Surrogate-model predictions

silicon, Li at an interstitial site and Ag on the Si sublattice side by side by ML-predicted HSE06 -> energy lowering upon pairing, Ag_Si(0) + Li_i(+1) → Ag_Si–Li_i(+1) 0.42 eV
alpha-GaN, complex of interstitial vanadium and F substituting for N by ML-estimated DFT-HSE06 -> binding energy (positive if they attract) (between neutral defects) 1.13 eV
zinc-blende GaAs, Zn on Ga's site next to interstitial C by ML-HSE06 -> binding energy of the pair in charge state -1 0.28 eV
crystalline InGaZnO4, with Ga and Zn ordered in rows, Na on the Ga sublattice adjacent to substitutional Re on the In site by ML-HSE06 -> complex binding energy with E_F at the valence band's top 0.47 eV
antiferrodistortive SrTiO3, nearest-neighbor pair of substitutional tellurium on the oxygen sublattice and sodium at a strontium site by surrogate HSE06 -> pair binding energy (Na_Sr(-1) + Te_O(+2) → Na_Sr–Te_O(+1)) 0.5 eV
monoclinic ZrO2, Be on Zr's site next to P on Zr's site by surrogate HSE06 -> binding energy with pair and constituents neutral 3.87 eV
β-Ga2O3, C_Ga-Ta_Ga complex by ML-HSE06 -> energy gain upon C_Ga(+1) + Ta_Ga(0) → C_Ga–Ta_Ga(+1) 0.71 eV
2H-WS2 in P63/mmc, nearest-neighbor pair of a C atom at an interstitial site and a Mo atom occupying a W site by estimated HSE06 -> neutral binding energy 0.29 eV
rutile SnO2, one Fe atom in an interstitial position and W substituting for Sn on neighbouring sites by ML-predicted HSE06 -> binding energy (positive if they attract) (between neutral defects) 0.45 eV
C in Fd-3m, Cu_i interstitial beside calcium at a carbon site by estimated HSE06 -> binding energy (positive if they attract) (Ca_C(-2) + Cu_i(+1) → Ca_C–Cu_i(-1)) 4.05 eV
theta-Al2O3 in C2/m, Li on Al's site next to Mg on Al's site by ML-HSE06 -> binding energy (positive if they attract) (Fermi level at the valence band's top) 0.52 eV
alpha-SnO in P4/nmm, nearest-neighbour configuration of the La-on-Sn substitution and the Sc_Sn substitutional defect by ML-predicted HSE06 -> binding energy for La_Sn(+1) + Sc_Sn(-1) → La_Sn–Sc_Sn(0) 0.38 eV